Properties predicted by machine learning for real and hypothetical materials (not first-principles results).

Task: estimate the ML-r²SCAN result for the Zr2Ni–AlSb(001) interface.
Answer: interfacial energy 0.05 J/m2

Q: What does ML-r²SCAN give for the IrGe–diamond(111) interface?
A: The interfacial energy is 3.41 J/m2.

Task: estimate the ML-r²SCAN result for ErGa2 on GaP(110).
Answer: interfacial energy 0.48 J/m2

Task: estimate the ML-r²SCAN result for PtSn on diamond(001).
Answer: interfacial energy 4.63 J/m2

Q: What does ML-r²SCAN give for the ScAg4–Cd2SeTe(110) interface?
A: The interfacial energy is -0.04 J/m2.

Q: What does ML-r²SCAN give for the Er3Si5–AlGaSb2(001) interface?
A: The interfacial energy is 0.34 J/m2.

Q: What does ML-r²SCAN give for the Hf3Ge2–InAlAs2(001) interface?
A: The interfacial energy is 0.44 J/m2.

Task: estimate the ML-r²SCAN result for the CrP2–Si(100) interface, with segregated Ba.
Answer: interfacial energy 1.03 J/m2